Machine-learning estimates, not calculations

Calculations on Sb on C's site next to Sb on C's site in diamond with ML-HSE06 yield a pair binding energy (Sb_C(+1) + Sb_C(+1) + 2 e⁻ → Sb_C–Sb_C(0)) of -2.21 eV. With ML-predicted HSE06, we obtain for Sn substituting for Ga paired with an extra, interstitial Be atom in alpha-GaN a defect-pair binding energy for Sn_Ga(+1) + Be_i(+2) + 2 e⁻ → Sn_Ga–Be_i(+1) of 0.06 eV.